Estimated by a model fitted to DFT

1. 4H-SiC, interstitial Mn next to interstitial O: estimated HSE06 neutral-state association energy 1.44 eV
2. anatase TiO2, Y on Ti's site next to interstitial Cr: surrogate HSE06 binding energy (positive if they attract) (Y_Ti(-1) + Cr_i(+6) → Y_Ti–Cr_i(+5)) 0.63 eV
3. InGaZnO4 in P2/m, Sr_Zn-Sr_Zn pair, an ordered alloy: ML-estimated HSE06 charge-conserving binding energy for Sr_Zn(0) + Sr_Zn(0) → Sr_Zn–Sr_Zn(0) 0.02 eV
4. ZnTe in F-43m, 1NN complex of Al at a site normally held by Zn with the Ni_i defect: ML-estimated HSE06 neutral-state association energy 0.12 eV
5. monoclinic HfO2 in P21/c, Cr interstitial beside a Sr atom occupying a Hf site: ML-HSE06 binding energy of the pair in charge state +3 1.17 eV
6. HfZrO4 in Pc, N atom occupying an O site beside a Cd atom occupying a Zr site, an ordered alloy: ML-predicted HSE06 binding energy for E_F pinned at mid-gap -0.34 eV
7. wurtzite GaN, Mo at a site normally held by Ga and Ga at an interstitial site side by side: ML-estimated HSE06 binding energy (attraction positive) for Mo_Ga(0) + Ga_i(+1) + e⁻ → Mo_Ga–Ga_i(0) 1.96 eV
8. silicon, Fe_i defect next to substitutional Pd on the Si site: ML-estimated HSE06 neutral complex dissociation energy 0.98 eV
9. α-quartz SiO2, Y substituting for Si next to a K interstitial: ML-HSE06 binding energy (positive if they attract) (Fermi level at the conduction band's bottom) -0.03 eV
10. monoclinic Ga2O3, complex of a Ge atom occupying a Ga site and an extra, interstitial F atom: ML-estimated HSE06 binding energy with pair and constituents neutral 3.29 eV
11. α-BeO, Ca replacing a Be atom next to a W_Be substitution: surrogate HSE06 binding energy (positive if they attract) (between neutral defects) 0.39 eV
12. 2H-AlN, nearest-neighbour pair of an extra H atom between lattice sites and the Ti-on-Al substitution: estimated HSE06 binding energy for Ti_Al(0) + H_i(-1) → Ti_Al–H_i(-1) 0.64 eV
13. cubic diamond (C), In at a site normally held by C in the first coordination shell of O at an interstitial site: estimated HSE06 binding energy in the neutral charge state 1.83 eV
14. rock-salt MgO, Sr occupying one Mg site adjacent to Fe at a site normally held by Mg: ML-predicted HSE06 binding energy (positive if they attract) (Fe_Mg(-1) + Sr_Mg(0) → Fe_Mg–Sr_Mg(-1)) 0.17 eV
15. 2H-MoS2 in P63/mmc, substitutional Si on the Mo site immediately neighbouring N on the S sublattice: ML-estimated HSE06 stabilization energy of the pair in N_S(-1) + Si_Mo(-1) → N_S–Si_Mo(-2) -0.27 eV
16. zinc-blende SiGe, Sn_Si-H_i pair, an ordered alloy: estimated HSE06 stabilization energy of the pair in Sn_Si(0) + H_i(-1) → Sn_Si–H_i(-1) 0.12 eV
17. zinc-blende GaAs in F-43m, Ag on Ga's site next to Na on Ga's site: estimated HSE06 fixed-charge binding energy for Ag_Ga(0) + Na_Ga(0) → Ag_Ga–Na_Ga(0) 0.47 eV
18. bixbyite In2O3, nearest-neighbor pair of a Zr_In substitution and a Te atom occupying an O site: estimated HSE06 complex binding energy with E_F at the host's own trapped hole's level -1.53 eV
19. baddeleyite (ZrO2), As substituting for O and Si on the Zr sublattice on neighbouring sites: ML-predicted HSE06 binding energy for all-neutral constituents 1.69 eV
20. α-Al2O3, Be interstitial paired with interstitial H: ML-HSE06 binding energy with pair and constituents neutral 1.92 eV
21. zinc-blende InP in F-43m, C at a site normally held by P as a nearest neighbour of Be substituting for In: estimated HSE06 binding energy (positive if they attract) (Fermi level at mid-gap) -0.63 eV
22. wurtzite ZnO, nearest-neighbour pair of one N atom in place of a host O atom and the La-on-Zn substitution: ML-HSE06 binding energy for La_Zn(+1) + N_O(+2) → La_Zn–N_O(+3) -0.38 eV
23. zinc-blende ZnS in F-43m, complex of Sn at a Zn site and interstitial Fe: ML-estimated HSE06 neutral binding energy 0.55 eV
24. BN in F-43m, nearest-neighbor pair of an oxygen interstitial and barium in place of one boron atom: surrogate HSE06 binding energy (positive if they attract) (Fermi level at the valence band's top) 1.73 eV
25. hexagonal La2O3, S occupying one O site paired with substitutional Re on the La site at nearest-neighbour distance: ML-predicted HSE06 binding energy of the complex formed via Re_La(0) + S_O(0) → Re_La–S_O(0) 1.2 eV
26. cubic BAs in F-43m, Ba_B-Li_B complex: ML-predicted HSE06 binding energy of the complex formed via Ba_B(+1) + Li_B(-1) → Ba_B–Li_B(0) 1.38 eV
27. beta-Si3N4 in P63/m, B atom occupying a Si site next to C substituting for N: ML-predicted HSE06 charge-neutral pair binding energy 1.9 eV